{"formula": "Sn7Zn14Ti7As2O47", "sg": "#146", "xc": "ML-DFT (r2SCAN)", "modulus of elasticity [GPa]": 192}
{"formula": "MnThC2", "sg": "#38", "xc": "ML-DFT (r2SCAN)", "modulus of elasticity [GPa]": 236}
{"formula": "FeRhBi2", "sg": "P4/mmm", "xc": "ML-DFT (r2SCAN)", "modulus of elasticity [GPa]": 57}
{"formula": "Cr2PSe2", "sg": "#166", "xc": "ML-DFT (r2SCAN)", "modulus of elasticity [GPa]": 60}
{"formula": "CaPrIn8NiRh", "sg": "Cm", "xc": "ML-DFT (r2SCAN)", "modulus of elasticity [GPa]": 79}
{"formula": "Al3Ga8ZnP12", "sg": "#111", "xc": "ML-DFT (r2SCAN)", "modulus of elasticity [GPa]": 114}
{"formula": "Be2Co3B", "sg": "#187", "xc": "ML-DFT (r2SCAN)", "modulus of elasticity [GPa]": 286}
{"formula": "Sc3AsS", "sg": "Pnma", "xc": "ML-DFT (r2SCAN)", "modulus of elasticity [GPa]": 144}
{"formula": "Mo5TaCdY9O32", "sg": "#8", "xc": "ML-DFT (r2SCAN)", "modulus of elasticity [GPa]": 139}
{"formula": "Y6BaK4S12", "sg": "#12", "xc": "ML-r2SCAN+rVV10", "modulus of elasticity [GPa]": 73}
{"formula": "Al4Ta3Na3Ge3B2", "sg": "#119", "xc": "ML-DFT (r2SCAN)", "modulus of elasticity [GPa]": 112}
{"formula": "AlNbRh2", "sg": "#225", "xc": "ML-DFT (r2SCAN)", "modulus of elasticity [GPa]": 93}